Estimates for ideal, clean interfaces

At the estimated r²SCAN+rVV10 level, YGa2(10-11)/Ge2As2Te5(0001) (remark: this method failed a lab check: work of separation) shows an ideal work of separation (W_sep) of 0.8 J m⁻². At the estimated r²SCAN+rVV10 level, NbAu2(11-20)/Li2Se(111) (remark: this method failed a lab check: work of separation) shows an ideal work of separation (W_sep) of 1 J m⁻². According to estimated r²SCAN+rVV10, RbTbSe2(0001)/MoSe2(0001) has an ideal work of separation (W_sep) of 0.3 J m⁻². According to estimated r²SCAN+rVV10, W5Si3(110)/Ho2O2Se(0001) (remark: this method failed a lab check: work of separation) has an ideal work of separation (W_sep) of 1.9 J m⁻². At the estimated r²SCAN+rVV10 level, P-6m2 LiPd(10-11) on Fd-3m ZnAl2O4(111) (remark: this method failed a lab check: work of separation) shows an ideal work of separation (W_sep) of 3.2 J m⁻². At the estimated r²SCAN+rVV10 level, CoPt(100)/RbCaF3(110) (remark: this method failed a lab check: work of separation) shows an ideal work of separation (W_sep) of 0.9 J m⁻². According to estimated r²SCAN+rVV10, Nb5Se4(100)/Mg(10-10) has an ideal work of separation (W_sep) of 0.6 J m⁻². At the estimated r²SCAN+rVV10 level, MgAu(100)/Ir2P(110) shows an ideal work of separation (W_sep) of 3.1 J m⁻². At the estimated r²SCAN+rVV10 level, Te2O5(10-1)/InSe(0001) (P-6m2) shows an ideal work of separation (W_sep) of 0.2 J m⁻². At the estimated r²SCAN+rVV10 level, a film of Pd(001) on Si-terminated Mo5Si3(110) (remark: this method has passed no lab check, and failed one on pairs that react) shows a separation work of 4.1 J m⁻². At the estimated r²SCAN+rVV10 level, a film of Pt3Sn(111) on TiSi(001) (remark: this method has passed no lab check, and failed one on pairs that react) shows a separation work of 3.5 J m⁻². At the estimated r²SCAN+rVV10 level, LuS(100)/InPO4(011) (remark: this method failed a lab check: work of separation) shows an ideal work of separation (W_sep) of 2.2 J m⁻². According to estimated r²SCAN+rVV10, NdMg2(111)/cubic HfO2(111) (remark: this method failed a lab check: work of separation) has an ideal work of separation (W_sep) of 1.4 J m⁻². According to estimated r²SCAN+rVV10, VRh3(111)/hexagonal MoS2(0001) (remark: this method failed a lab check: work of separation) has an ideal work of separation (W_sep) of 1.8 J m⁻². At the estimated r²SCAN+rVV10 level, Au(111)/LaMg3(110) shows an ideal work of separation (W_sep) of 2.8 J m⁻². At the estimated r²SCAN+rVV10 level, Ag(111)/BaZnO2(0001) (remark: this method failed a lab check: work of separation) shows an ideal work of separation (W_sep) of 0.7 J m⁻². At the estimated r²SCAN+rVV10 level, RbBr(100)/InGaO3(0001) shows an ideal work of separation (W_sep) of 0.3 J m⁻². According to estimated r²SCAN+rVV10, MoSi2(001)/Bi2Sn2O7(110) (remark: this method failed a lab check: work of separation) has an ideal work of separation (W_sep) of 1.5 J m⁻². At the estimated r²SCAN+rVV10 level, trigonal La2O3(0001)/Ge2ON2(100) shows an ideal work of separation (W_sep) of 2.1 J m⁻². According to estimated r²SCAN+rVV10, Pm-3m NbO(100) on R-3m KSmS2(0001) (remark: this method failed a lab check: work of separation) has an ideal work of separation (W_sep) of 0.6 J m⁻². According to estimated r²SCAN+rVV10, Hf3Ge2(111)/Re(10-11) has an ideal work of separation (W_sep) of 4.6 J m⁻². According to estimated r²SCAN+rVV10, FeAl6(111)/Ag2GeS3(100) (remark: this method failed a lab check: work of separation) has an ideal work of separation (W_sep) of 1.2 J m⁻². According to estimated r²SCAN+rVV10, TiAlN2(001) [rock salt (100)]/Ba3As2O8(0001) (remark: this method failed a lab check: work of separation) has an ideal work of separation (W_sep) of 0.8 J m⁻². According to estimated r²SCAN+rVV10, PaAs2(001)/Li(110) has an ideal work of separation (W_sep) of 1.6 J m⁻². According to estimated r²SCAN+rVV10, I4/mmm HfH2(101) on P63/mmc Sm(0001) has an ideal work of separation (W_sep) of 2.1 J m⁻². At the estimated r²SCAN+rVV10 level, ScTaO4(110)/ScAlO3(100) shows an ideal work of separation (W_sep) of 1.9 J m⁻². According to estimated r²SCAN+rVV10, SrZnF4(001)/CdO(100) has an ideal work of separation (W_sep) of 0.7 J m⁻². At the estimated r²SCAN+rVV10 level, P63/mmc CuS(0001) on Fd-3m TiW(100) [bcc (100)] shows an ideal work of separation (W_sep) of 4.6 J m⁻². According to estimated r²SCAN+rVV10, TiTc(110)/LaPd3(110) has an ideal work of separation (W_sep) of 3.9 J m⁻². At the estimated r²SCAN+rVV10 level, CuInSe2(101)/AgBr(111) shows an ideal work of separation (W_sep) of 0.6 J m⁻². According to estimated r²SCAN+rVV10, MgO2H2(0001)/ZnSiO3(100) has an ideal work of separation (W_sep) of 1 J m⁻². According to estimated r²SCAN+rVV10, LiPd(10-10)/K2SnCl6(111) (remark: this method failed a lab check: work of separation) has an ideal work of separation (W_sep) of 1.5 J m⁻².